the gallium phosphide (110) (F-43m)/titanium aluminide (110) (P4/mmm) interface was studied in ML-r2SCAN+rVV10 (remark: this method failed a lab check), where its work of separation W_sep equals 2.01 J m⁻².
amorphous Ga28Ge22Si4Se46 (at.%) was studied in an ML model of a learned potential, where its mass density (ρ) equals 4.59 g/cc.
Within ML-HSE06 with spin–orbit coupling, the In0.75Al0.25P–Hg0.125Zn0.875S heterointerface on a (110) GaAs substrate (remark: this method failed a lab check) is found to have a barrier height for electrons going from In0.75Al0.25P to Hg0.125Zn0.875S of -0.34 eV.
Within ML-DFT (r2SCAN), FeRu2 [Immm] is found to have an estimated Eg of 0.00 eV.